Estimated by a model fitted to DFT

When diffusion of N-site Re via N vacancies in rock-salt ZrN (No. 225) is calculated with ML-predicted r2SCAN meta-GGA, the migration barrier is 3.99 eV. We ran ML-estimated HSE06 hybrid DFT on B on Hf's site next to interstitial Na in monoclinic HfO2 (P21/c) (remark: shallow levels aren't counted) and found that its transition level below conduction band (+2/+1) is 5.33 eV. We ran surrogate HSE06 hybrid DFT on As_Ga-Be_Ga in beta-Ga₂O₃ and found that its binding energy (positive if they attract) (As_Ga(+2) + Be_Ga(-1) → As_Ga–Be_Ga(+1)) is 0.98 eV. When Sc_Ge-Ta_Ge in tetragonal GeO₂ is calculated with ML-predicted HSE06 hybrid DFT, the binding energy (positive if they attract) (between neutral defects) is 3.9 eV. We ran ML-predicted HSE06 hybrid DFT on Hf_Al-Feᵢ in α-Al₂O₃ (No. 167) and found that its binding energy (positive if they attract) (Hf_Al(0) + Fe_i(0) → Hf_Al–Fe_i(0)) is 1.1 eV. We ran ML-predicted HSE06 hybrid DFT on As_Si-Cd_Si in low quartz (SiO₂) and found that its binding energy (positive if they attract) (As_Si(+1) + Cd_Si(-1) → As_Si–Cd_Si(0)) is 1.56 eV. When Ga_N-Liᵢ in wurtzite AlN is calculated with estimated HSE06 hybrid DFT, the binding energy (positive if they attract) (between neutral defects) is 3.15 eV. We ran surrogate HSE06 hybrid DFT on Ga_Ca-Liᵢ in fluorite CaF₂ (remark: shallow levels aren't counted) and found that its transition level above valence band (0/-2) is 8.6 eV. We ran estimated HSE06 hybrid DFT on Al_Hf-Mg_Hf in zircon-type HfSiO₄ and found that its binding energy (positive if they attract) (Al_Hf(0) + Mg_Hf(0) → Al_Hf–Mg_Hf(0)) is 1.01 eV. We ran ML-predicted HSE06 hybrid DFT on P_Si-S_Ge in zinc-blende Si₀.₅Ge₀.₅ (No. 216) (ordered alloy structure) (remark: shallow levels aren't counted) and found that its transition level above valence band (+1/0) is 0.99 eV. When Zn on Si's site next to a vacancy of Si in 4H-SiC (P63mc) is calculated with surrogate HSE06 hybrid DFT, the binding energy (positive if they attract) (Zn_Si(+1) + v_Si(0) → Zn_Si–v_Si(+1)) is 0.96 eV. When Ge_Ga-Te_As in CuAu-I ordered In₀.₅Ga₀.₅As (No. 115) (ordered alloy structure) is calculated with estimated HSE06 hybrid DFT, the binding energy (positive if they attract) (Ge_Ga(+1) + Te_As(+1) → Ge_Ga–Te_As(+2)) is -0.47 eV. When a B-for-Zn substitution paired with a Si-for-Zn substitution in zinc telluride is calculated with ML-HSE06 hybrid DFT, the binding energy (positive if they attract) (B_Zn(+1) + Si_Zn(0) → B_Zn–Si_Zn(+1)) is 0.46 eV. When C on N's site next to Ca on Si's site in Si2N2O (Cmc21) is calculated with surrogate HSE06 hybrid DFT, the binding energy (positive if they attract) (C_N(-1) + Ca_Si(-2) → C_N–Ca_Si(-3)) is -1.91 eV. When Zn_La-Hᵢ in hexagonal La₂O₃ (No. 164) is calculated with ML-predicted HSE06 hybrid DFT (remark: shallow levels aren't counted), the transition level above valence band (0/-2) is 3.59 eV. When Zn_Ga-Clᵢ in zinc-blende GaAs is calculated with surrogate HSE06 hybrid DFT, the binding energy (positive if they attract) (Zn_Ga(-1) + Cl_i(0) → Zn_Ga–Cl_i(-1)) is 0.26 eV.